Machine-learning estimates for real and hypothetical materials.

At the ML-r2SCAN+rVV10 level, Y6GaNb3Se2 (R-3m) shows a lowest plasmon energy of 15.2 eV.

At the ML-DFT (r2SCAN) level, tetragonal As4Au2ErSc (I4cm, no. 108) shows a lowest plasmon energy of 16.1 eV.

At the ML-DFT (r2SCAN) level, Dy3NiSn3 (R-3m) shows a lowest plasmon energy of 13.9 eV.

According to ML-DFT (r2SCAN), cubic CPtTi3 (Pm-3m, no. 221) has a lowest plasmon energy of 12.3 eV.

According to ML-DFT (r2SCAN), BaNiZn3 (Pm-3m) has a lowest plasmon energy of 11.2 eV.

At the ML-DFT (r2SCAN) level, CaPt2AgSi (P4/nmm) shows a lowest plasmon energy of 13.2 eV.

According to ML-DFT (r2SCAN), trigonal NPTi3Zn (P-3m1, no. 164) has a lowest plasmon energy of 16.8 eV.

According to ML-DFT (r2SCAN), La3Y3Sn2Ge2 (Pmn21) has a lowest plasmon energy of 12.9 eV.

At the ML-DFT (r2SCAN) level, orthorhombic Au7Ir3Zr5 (Cmcm, no. 63) shows a lowest plasmon energy of 12.6 eV.

According to ML-DFT (r2SCAN), orthorhombic Au2Ba2FeIn4Pd2V (Pmm2, no. 25) has a lowest plasmon energy of 10.8 eV.

According to ML-DFT (r2SCAN), orthorhombic Fe3Pb2Si (Cmcm, no. 63) has a lowest plasmon energy of 16.5 eV.

According to ML-DFT (r2SCAN), tetragonal InPtTi4 (P4/mmm, no. 123) has a lowest plasmon energy of 13.7 eV.

According to ML-DFT (r2SCAN), Ba2Pd4ZnGe3 (P-4m2) has a lowest plasmon energy of 11.8 eV.

According to ML-DFT (r2SCAN), triclinic As2Au5Pd5Si3 (P-1, no. 2) has a lowest plasmon energy of 14.8 eV.

According to ML-DFT (r2SCAN), hexagonal C10Mn6Mo9Y3 (P6_3/mmc, no. 194) has a lowest plasmon energy of 17.5 eV.

According to ML-DFT (r2SCAN), monoclinic C5Mg2Sb2Ti11 (Pm, no. 6) has a lowest plasmon energy of 17.0 eV.

At the ML-DFT (r2SCAN) level, tetragonal Ba5CaY4 (P4/mmm, no. 123) shows a lowest plasmon energy of 7.9 eV.

At the ML-DFT (r2SCAN) level, cubic Ba2O6OsRa (Fm-3m, no. 225) shows a lowest plasmon energy of 0.6 eV.

According to ML-DFT (r2SCAN), tetragonal Co4NiY5 (P4/mmm, no. 123) has a lowest plasmon energy of 12.6 eV.

According to ML-DFT (r2SCAN), Ba6Ac2Ge15Ir12 (P-3m1) has a lowest plasmon energy of 13.3 eV.

According to ML-DFT (r2SCAN), hexagonal AuGa2Ni3Sn2Sr2 (P6_3/mmc, no. 194) has a lowest plasmon energy of 12.5 eV.

According to ML-r2SCAN+U, Sr4CrMg3O12 (I41/a) has a lowest plasmon energy of 1.5 eV.

According to ML-DFT (r2SCAN), tetragonal Ga2Ir2Y (I4/mmm, no. 139) has a lowest plasmon energy of 15.0 eV.

According to ML-DFT (r2SCAN), hexagonal Ga3Pu2Zn (P6/mmm, no. 191) has a lowest plasmon energy of 13.8 eV.

According to ML-DFT (r2SCAN), Sr2Ni3CaAs4 (P-4m2) has a lowest plasmon energy of 15.0 eV.

At the ML-DFT (r2SCAN) level, BaCuMg2Se4 (Cmcm) shows a lowest plasmon energy of 10.8 eV.

According to ML-DFT (r2SCAN), orthorhombic Al2Au3Ni10Sb5 (Pmm2, no. 25) has a lowest plasmon energy of 16.7 eV.

According to ML-DFT (r2SCAN), monoclinic Ge3NiO3 (C2/m, no. 12) has a lowest plasmon energy of 13.4 eV.

According to ML-DFT (r2SCAN), monoclinic Ca4Pd8Pt9Y7 (C2/c, no. 15) has a lowest plasmon energy of 10.8 eV.

According to ML-r2SCAN+rVV10, tetragonal Bi4GaSr2 (I4/mmm, no. 139) has a lowest plasmon energy of 11.7 eV.

At the ML-DFT (r2SCAN) level, tetragonal Cu5ScSe6V (I-42d, no. 122) shows a lowest plasmon energy of 17.2 eV.

At the ML-DFT (r2SCAN) level, cubic AgMgNiSi (F-43m, no. 216) shows a lowest plasmon energy of 15.1 eV.